Output of a DFT surrogate for materials that may not exist (not calculations)

[ML-r2SCAN] TlLiF₄ [Pbcn, #60]: maximum ω_LO(Γ) = 551 cm⁻¹
[ML-r2SCAN] RhGaNi₃O₆ [Pbam, #55]: maximum ω_LO(Γ) = 657 cm⁻¹
[ML-r2SCAN+U] InCoTeS₆ [P312, #149]: maximum ω_LO(Γ) = 376 cm⁻¹
[ML-r2SCAN] Al₄PbCaO₈ [Imm2, #44]: maximum ω_LO(Γ) = 977 cm⁻¹
[ML-r2SCAN] TlKO₂ [R-3m, #166]: maximum ω_LO(Γ) = 458 cm⁻¹
[ML-r2SCAN+rVV10] Mo₂ScRbO₈ [P-3m1, #164]: maximum ω_LO(Γ) = 1006 cm⁻¹
[ML-r2SCAN] MgGeY₂O₆ [R-3, #148]: maximum ω_LO(Γ) = 733 cm⁻¹
[ML-r2SCAN+rVV10] Sr₄SbPO [I4mm, #107]: maximum ω_LO(Γ) = 388 cm⁻¹
[ML-r2SCAN] ScCs₃P₂ [Ibam, #72]: maximum ω_LO(Γ) = 333 cm⁻¹
[ML-r2SCAN] Cs2ZnH4 [Pnma]: maximum ω_LO(Γ) = 1507 cm⁻¹
[ML-r2SCAN] RhInSr₃O₆ [R-3c, #167]: maximum ω_LO(Γ) = 597 cm⁻¹
[ML-r2SCAN] PrTlTe₂ [Imm2, #44]: maximum ω_LO(Γ) = 151 cm⁻¹
[ML-r2SCAN] EuLiSiO₄ [Pnma, #62]: maximum ω_LO(Γ) = 1043 cm⁻¹
[ML-r2SCAN] KH₃Se₂O₈ [P2₁/c, #14]: maximum ω_LO(Γ) = 2997 cm⁻¹
[ML-r2SCAN] Ra7Pt(BO3)6 [R-3]: maximum ω_LO(Γ) = 1341 cm⁻¹
[ML-r2SCAN+rVV10] SI [P63mc]: maximum ω_LO(Γ) = 418 cm⁻¹
[ML-r2SCAN] TaLi₃K₂S₅ [R32, #155]: maximum ω_LO(Γ) = 490 cm⁻¹
[ML-r2SCAN+rVV10] Al4SbAs3 [P-43m]: maximum ω_LO(Γ) = 387 cm⁻¹
[ML-r2SCAN] BeHgSe₂ [Pmc2₁, #26]: maximum ω_LO(Γ) = 524 cm⁻¹
[ML-r2SCAN] PdSrCoO₃ [C2/m, #12]: maximum ω_LO(Γ) = 686 cm⁻¹
[ML-r2SCAN] CdSiC₂ [Pna2₁, #33]: maximum ω_LO(Γ) = 1122 cm⁻¹
[ML-r2SCAN] ThGe2O6 [C2/c]: maximum ω_LO(Γ) = 933 cm⁻¹
[ML-r2SCAN+U] SnCoFeO₄ [Imma, #74]: maximum ω_LO(Γ) = 650 cm⁻¹
[ML-r2SCAN] MgZnSi2P4 [I-4]: maximum ω_LO(Γ) = 512 cm⁻¹